{"compound": "AmMn3As2N", "space_group": "I-42d", "method": "ML-r2SCAN meta-GGA", "absorption of a small sphere in water (700 to 1350 nm) [μm²/μm³]": 5.5}
{"compound": "La₄Y₄In₃MoIr₃Ru", "space_group": "I4/m, no. 87", "method": "ML-r2SCAN meta-GGA", "highest plasma frequency [eV]": 2.7}